# ML estimates for known or invented materials (not simulated directly)

According to ML-DFT (r2SCAN), La5Ti5O16 (P1) has a volumetric mass density of 6.00 g/cm^3.

According to ML-DFT (r2SCAN), Zr2Ti8Al3W6C9 (P3) has a volumetric mass density of 8.50 g/cm^3.

At the ML-r2SCAN+rVV10 level, PSe4S6 (C2) shows a volumetric mass density of 3.03 g/cm^3.

According to ML-r2SCAN+rVV10, Ge3P2S9O7 (P-1) has a volumetric mass density of 2.65 g/cm^3.